* amorphous Pb27S36Se37: ML-HSE06 (remark: a learned potential made the glass) estimated E_gap (excl. tail states) 1.7 eV
* cubic Cr [Im3̄m], dilute La solute: ML-r2SCAN solution energy E_sol (elemental solute reference) 4.8 eV
* R3m GeTe(11-20) on Pnnm RuAs2(101): ML-r²SCAN+rVV10 with HSE06 band edges valence-band offset (GeTe minus RuAs₂) 0.3 eV
* Si(111) contacted by Ti₂O₃(112̄0): ML-r²SCAN+rVV10 with HSE06 band edges (remark: this method failed a lab check) Schottky barrier height for electrons 0.6 eV